Output of a DFT surrogate (not first-principles results)

formula & symmetry & case & method & remark & result \\
\hline
film of WSi$_3$ on a-ZrO$_2$, with 7 O/nm² at the interface & - & - & ML-r2SCAN & a learned potential made the glass & work of separation with slabs frozen at the interface geometry 2.71 J/m² \\
Ag (111) on Ga$_2$O$_3$ (100) (β-gallia structure) & - & - & ML-r2SCAN+rVV10 with HSE06 band edges & - & φ$_{Bn}$ 0.50 eV \\
Tl2Fe2Cl7 & Cm & - & ML-r2SCAN+U+rVV10 & - & m$_e$* 23.3 m_0 \\
Zr$_3$PdIn$_4$ & P4/mmm, #123 & - & ML-r2SCAN & - & predicted energy gap 0.00 eV \\
Ho2MgTiO6 & I4mm & - & ML-r2SCAN & - & E$_{form}$ -3.53 eV atom⁻¹ \\
Y$_3$Zr$_6$Sc$_2$Si$_{13}$Os$_4$ & Pm-3n, #223 & - & ML-r2SCAN & - & rigidity modulus 79 GPa \\
AcSiBO$_5$ & P3$_1$21, #152 & (0001) surface & ML-r2SCAN & - & ionization potential 5.38 eV \\
PtSe & P4$_2$/mmc, #131 & (001) surface, from the bulk band edges & ML-HSE06 & - & ionization potential 6.12 eV \\
TeCaMnS$_3$ & Pnma, #62 & - & ML-HSE06 & - & predicted energy gap 0.63 eV \\
Ac$_2$LaSb$_9$Te$_6$ & C2/c, #15 & - & ML-r2SCAN & - & electron-phonon resistivity at 300 K 81 μΩ-cm \\
schafarzikite (FeSb$_2$O$_4$) & - & (100) surface & ML-r2SCAN+U+rVV10 & - & specific surface energy 0.56 J/m² \\
Gd$_4$Ti$_3$O$_{12}$ & P-1, #2 & - & ML-PBE0 & without LO-TO splitting & highest optical phonon frequency at Γ 784 cm⁻¹ \\
HfTi$_2$N & Cmmm, #65 & (021) surface & ML-r2SCAN & - & work function Φ 3.79 eV \\
Cs2MgZnP2 & Ibam & at 300 K & ML-r2SCAN+rVV10 & - & lattice thermal conductivity κ$_l$ in the absence of isotopic disorder 2.29 W m⁻¹ K⁻¹ \\
SrCu$_3$Ge$_4$O$_{12}$ & Im-3, #204 & - & ML-r2SCAN+U and HSE06 & - & static relative permittivity 14.9 \\
Mg$_3$Au$_2$Ga$_4$ & C2/m, #12 & (30-1) surface & ML-r2SCAN & - & work function Φ 4.04 eV \\
In$_2$SiTe$_6$ & C2/c, #15 & - & ML-r2SCAN+rVV10 & - & bulk elastic modulus 17.8 GPa \\
Mo$_3$Y & Pm-3n, #223 & (100) surface & ML-LDA & - & specific surface energy 2.33 J/m² \\
Cmcm DyCl3(001) on Pm-3m SrTiO3(100), fit 2 & - & - & ML-r2SCAN+rVV10 with HSE06 band edges & 4f levels left out & E$_v$(film) - E$_v$(substrate) -1.81 eV \\
film of Pb$_3$Mo on a-Al$_2$O$_3$, with 7 O/nm² at the interface & - & - & ML-r2SCAN & a learned potential made the glass; this method failed a lab check & EWF 4.80 eV \\
melt-quenched amorphous Te$_{0.81}$Ge$_{0.19}$ & - & - & ML-r2SCAN with HSE06's shift & a learned potential made the glass; this method failed a lab check & predicted Tauc gap 0.60 eV \\
Ti2MoIn & P4/mmm & - & ML-r2SCAN & - & plasma energy 3.64 eV \\
BaCdSn$_2$F$_{12}$ & P2$_1$, #4 & - & ML-r2SCAN+U & - & m$_e$* 0.63 m_0 \\
Pd host with Ta solute at T = 450 K & - & - & ML-r2SCAN & - & Gibbs energy of GB segregation -0.07 eV \\